Ti6NiSb2 [P-62m, hexagonal] was studied in ML-r2SCAN, where its G equals 70 GPa.